Learned estimates of DFT results for real and hypothetical materials (not calculations)

[ML-r2SCAN+rVV10] In4Se3S3 in P-62m, (10-10) surface: ionization potential = 6.2 eV
[ML-r²SCAN] SrCd2As2(10-11) surface in P-3m1, No. 164: ionization potential = 4.0 eV